Surrogate-model predictions

With ML-estimated r2SCAN+rVV10, we obtain for CaCN2 (01-12) covered by ZnTe (110) an ideal work of separation (W_sep) of 0.33 J m-2. With ML-estimated r2SCAN+rVV10, we obtain for Fd-3m LaMg2(110) on I4/m Ti5Se4(100) an ideal work of separation (W_sep) of 1.16 J m-2.